ML-r2SCAN+SOC predicts that orthorhombic C2TeN3Cl4 (space group Cmcm, #63) has a valence-band spin-splitting energy of 0.0 meV.

ML-r2SCAN+SOC predicts that rhombohedral Ba3YInPb5S11 (space group R3c, #161) has a valence-band spin-splitting energy of 0.7 meV.

ML-r2SCAN+SOC gives monoclinic Ca3ScSb3 (space group P21/c, #14) a valence-band spin-splitting energy of 0.0 meV.

ML-r2SCAN+SOC predicts that Ra7Bi4O (space group C2/m) has a valence-band spin-splitting energy of 0.0 meV.

ML-r2SCAN+SOC predicts that monoclinic CuGeGaS3 (space group Cm, #8) has a valence-band spin-splitting energy of 0.6 meV.

ML-r2SCAN+SOC predicts that rhombohedral Ba6YH4Pb3Au (space group R-3, #148) has a valence-band spin-splitting energy of 0.0 meV.

ML-r2SCAN+SOC gives orthorhombic Cs3AgF4 (space group Pmn21, #31) a valence-band spin-splitting energy of 0.3 meV.

ML-r2SCAN+SOC gives hexagonal SrTaAs3O11 (space group P6322, #182) a valence-band spin-splitting energy of 0.1 meV.

ML-r2SCAN+SOC gives Ba5AlTi3NbSi5O25 (space group P-1) a valence-band spin-splitting energy of 0.0 meV.

ML-r2SCAN+SOC predicts that orthorhombic Li9H6IN3 (space group Cmmm, #65) has a valence-band spin-splitting energy of 0.0 meV.

ML-r2SCAN+SOC gives monoclinic BaYAgSe3 (space group P21/m, #11) a valence-band spin-splitting energy of 0.0 meV.

ML-r2SCAN+SOC gives CeNi2F8 (space group I-42m) a valence-band spin-splitting energy of 1.9 meV.

ML-r2SCAN+SOC gives Na5GaGe2 (space group P21/m) a valence-band spin-splitting energy of 0.0 meV.

ML-r2SCAN+SOC gives triclinic Ca2Sb2S7 (space group P-1, #2) a valence-band spin-splitting energy of 0.0 meV.

ML-r2SCAN+SOC gives rhombohedral ZrSe2S6 (space group R3, #146) a valence-band spin-splitting energy of 11.5 meV.

ML-r2SCAN+SOC gives hexagonal RhLuCO (space group P63mc, #186) a valence-band spin-splitting energy of 12.9 meV.